Neural-network predictions for real and hypothetical materials:

ML-r2SCAN gives SrAg3O(PO4)3 (P21/m) an elastic constant (C44) of 26.7 GPa. ML-r2SCAN+rVV10 gives monoclinic In₃P₄ (C2/m) a cohesive energy with spin-orbit coupling of 3.29 eV/atom.